Rough figures, taken from calculations and perturbed at random

## wurtzite GaN, nearest-neighbor B_Ga–C_N pair
approximate HSE06 results
remark: B_Ga–C_N(+4) has rearranged away from the named sites; the host may rearrange around C_N(+3)
E_bind (positive = bound) for p-type limit, E_F = E_v: 2.44 eV

## 4H-SiC in P63mc, As on Si's site next to B on C's site
approximate HSE06 results
E_bind (positive = bound) for neutral defects: 4.05 eV

## ferroelectric orthorhombic HfO2, nearest-neighbor Ti_Hf–O_i pair
approximate HSE06 results
E_bind (positive = bound) for (Ti_Hf–O_i)[-2] formed from Ti_Hf[0] + O_i[-2]: -0.12 eV

## diamond cubic Si, nearest-neighbor C_Si–Sb_Si pair
approximate HSE06 results
E_bind (positive = bound) for neutral defects: 0.18 eV

## α-Al2O3 in R-3c, N on O's site next to a vacancy of O
approximate HSE06 results
E_bind (positive = bound) for neutral defects: 1.78 eV